Properties predicted by machine learning for real and hypothetical materials (not first-principles results).

Calculations on a B$_{32}$H$_{28}$CaO$_{14}$PbS$_4$(010) slab in C2/m with ML-r2SCAN+rVV10 yield a predicted surface band gap of 3.2 eV.
Calculations on AuPt$_3$Ga$_2$ in P$\bar{4}$3m with ML-r²SCAN yield a second-order elastic constant C$_{44}$ of 44 GPa.
With ML-r2SCAN+rVV10, we obtain for Y$_4$FeBr$_5$ in C2/m a total magnetic moment per atom of 0.00 μB/atom.
With ML-r²SCAN, we obtain for SrYZr$_2$N$_4$ in Cmcm an average imaginary part of the interband relative permittivity (800–2500 nm) of 5.